ML-r2SCAN+rVV10 predicts that Na1 Pr1 S1 Se1 (P4/mmm, tetragonal) (absolute temperature 300 K) has an isotopically pure lattice thermal conductivity of 4.8 W/(m K).

an ML model of the study of adsorption in HSE06 (starting from r2SCAN's structures) gives the (0001) surface of La2 Re1 (R3̄m, rhombohedral) an adsorption energy of CO by HSE06 of -1.78 eV.

ML-r2SCAN with HSE06 band edges gives a native O interstitial in samarium formate (R3m, rhombohedral) (remark: further charges may be stable; 4f levels left out) a transition level above valence band (+1/0) of 0.95 eV.

ML-HSE06 + SOC predicts that ZnS0.3125Te0.6875/Al0.4375Ga0.5625As on ZnTe(001) (remark: this method failed a lab check) has a hole barrier from the first layer into the second of -0.23 eV.

ML-r2SCAN gives the (301) surface of Cu2 F8 Gd1 K1 (I422, tetragonal) (from the bulk band edges) an ionization energy of 7.42 eV.

ML-r2SCAN+rVV10 gives the (103) surface of Al2 Bi1 P1 (I4̄2d, tetragonal) an ionization energy of 5.05 eV.

ML-RPBE gives the (111) surface of Pt8TiSi7 (P-1) an adsorption energy of O by RPBE of -1.04 eV.

ML-HSE06 on a learned potential's paths gives migration of the Ag vacancy in Ag2 S3 Si1 (Cmc2₁, orthorhombic) (ion charge: 1, path: the easiest) a migration barrier of 0.20 eV.

ML-r2SCAN+rVV10 gives the (110) surface of Be4 Po1 S3 (I4̄2m, tetragonal) a surface energy of 0.64 J/m2.

ML-HSE06 predicts that melt-quenched amorphous S₆₀Ge₂₂Ga₁₈ (remark: a learned potential made the glass) has an estimated gap without tail states of 2.79 eV.

ML-r2SCAN gives LiSr2Mg2Ga5N8 (P2/m) a bulk modulus of 134 GPa.

an ML model of the study of adsorption in HSE06+D4 (starting from r2SCAN's structures) predicts that the (101̄4) surface of C2 Mn1 Sc1 (R3̄m, rhombohedral) has an adsorption energy of N by HSE06+D4 of -0.73 eV.